Surrogate-model predictions for possibly hypothetical materials (not first-principles results):

Compound  Space group  Method  Formation enthalpy [eV per atom]
Zr36SnSi17C18  No. 187  ML-r²SCAN  -0.85